Surrogate-model predictions

A Li–Si defect pair (Li_{Ga}–Si_{As}) in zinc-blende GaAs (F4̄3m) was studied in ML-HSE, where its binding energy (positive if they attract) (Li_Ga(-1) + Si_As(-1) → Li_Ga–Si_As(-2)) equals -0.12 eV.